These calculated values have been blurred a little, so none is exact

zircon-type HfSiO4 (I41/amd, No. 141), Al_i diffusion, q = +1 by approximate hybrid DFT (HSE06) → migration barrier (in all three dimensions) 1.96 eV
Sc2O3 (Ia-3), Hf migration by the vacancy mechanism, bixbyite, on Sc's site, paired with a vacancy of Sc, charge -2 by approximate hybrid DFT (HSE06) → migration barrier (in all three dimensions) 3.61 eV
corundum Al2O3 (R-3c, No. 167), Cu_i diffusion, q = +2, unpaired electrons: 1 by approximate DFT (r2SCAN) → migration barrier (in all three dimensions) 1.8 eV
monoclinic ZrO2 (P21/c, No. 14), In_i diffusion, q = +1 by approximate hybrid DFT (HSE06) → migration barrier (within the (1 0 0) plane) 1.76 eV
bixbyite Y2O3 (Ia-3, No. 206), interstitial vanadium diffusion, q = +2, unpaired electrons: 3 by approximate hybrid DFT (HSE06) → migration barrier (in all three dimensions) 1.73 eV
rutile SnO2 (P42/mnm, No. 136), vacancy-assisted diffusion of substitutional C on O sites, q = 0, unpaired electrons: 2 by approximate hybrid DFT (HSE06) (remark: At the lowest form or the saddle a carrier is only weakly bound, and spreads over much of the supercell) → migration barrier (along [0 0 1]) 2.6 eV
ordered ferroelectric Hf0.5Zr0.5O2 (Pc, No. 7), Ge_i diffusion, q = 0 by approximate hybrid DFT (HSE06) → migration barrier (along [0 0 1]) 1.15 eV
SiC (F-43m), B migration by the vacancy mechanism, 3C, on Si's site, paired with a vacancy of Si, charge 0, unpaired electrons: 1 by approximate DFT (r2SCAN) → migration barrier (in all three dimensions) 6.83 eV